A machine-learned model estimated all of the following values to approximate the stated functional; they are not calculations or measurements. Some random noise has been added.

Note on P on Ge's site next to S on Ge's site in zinc-blende SiGe (F-43m, an ordered alloy): complex binding energy (neutral defects, positive means attraction) with ML-predicted HSE is 0.45 eV.
ML-predicted r²SCAN | the Cu interstitial at the interface of rhodium germanide (MnP type) on SiGe (110) (remark: an idealized interface) | segregation energy (best interface site versus semiconductor bulk, negative values favour pile-up) | about -1.5 eV
Result for a substitutional Se atom at the interface of molybdenum mononitride on silicon (110) (remark: an idealized interface), ML-predicted r²SCAN level, segregation energy (energy change on moving the dopant from inside the semiconductor to its most stable interface site): -2.11 eV.
If you need the segregation energy per atom (most stable interface position minus a position inside the semiconductor) for one Nb atom in an interstitial position at the junction of CaGe and silicon (100) (remark: an idealized interface), ML-predicted r²SCAN gives about -0.72 eV.
Here the binding energy (positive if they attract) (between neutral defects) for a germanium-on-tungsten substitution adjacent to a tungsten interstitial in 2H-WSe2 is given by ML-predicted HSE as about 4.18 eV.
With ML-predicted r²SCAN, the relaxed interfacial work of separation for α-cristobalite-type silica (101) coated with copper (111), with a sheet density of 8.6e14 F atoms per cm² at the boundary (remark: not checked against measurements) is 0.41 J/m2.
The ML-predicted r²SCAN prediction for the segregation energy (best interface site versus semiconductor bulk, negative values favour pile-up) of a substitutional Ga atom at the SiGe (100) face beneath a layer of Ti₂AlC (MAX phase) (remark: an idealized interface) is about -0.7 eV.
The ML-predicted HSE data give the binding energy (positive if they attract) (between neutral defects) for a pair made of the vanadium interstitial and the Pt interstitial in zinc-blende SiGe (No. 216, ordered arrangement of the alloy atoms) as 0.8 eV.
As for interstitial Sc at the Ni₅Ga₃/silicon (100) interface (remark: an idealized interface), the solute segregation energy (energy with the dopant at its preferred interface site less that with it in the semiconductor) with ML-predicted r²SCAN comes out at -2.56 eV.
Entry for an oxygen–zinc defect pair (O<sub>N</sub>–Zn<sub>i</sub>) in h-boron nitride: ML-predicted HSE E<sub>bind</sub> (neutral defects, energy cost of separating the pair) = 2.5 eV.
With the ML-predicted HSE functional, the binding energy E<sub>b</sub> (isolated defects minus complex) for neutral defects for the (Na<sub>W</sub>–V<sub>W</sub>) defect complex in 2H-S<sub>2</sub>W works out to about 0.18 eV.
The binding energy (positive if they attract) (between neutral defects) that ML-predicted HSE assigns to the Al–Fe complex (Al_In–Fe_In) in bixbyite indium oxide (Ia-3) is 0.0 eV.
If ML-predicted HSE is used for α-Ge containing the Al interstitial attached to the Bi2V cluster, the resulting trap binding energy (last interstitial only, all species neutral, positive if trapped) is 3.40 eV.
As for Hf-terminated strontium hafnate (010) coated with titanium aluminide (101), with 1.1e15 H atoms per square centimetre at the boundary (remark: this method failed a lab check: a work of adhesion's change between two substrates), the relaxed film-substrate work of separation with ML-predicted r2SCAN+rVV10 comes out at 0.97 J/m2.
